Estimates, from a fitted model

The ML-estimated direct gap of Ba0.06Ca0.94TiO3 is of order 4.35 eV. At room temperature the ML-estimated minimum direct gap of Cd0.87Fe0.13O is approximately 1.1 electronvolts. The ML-estimated direct gap of La0.71Bi1.29S3 is 1.88 eV.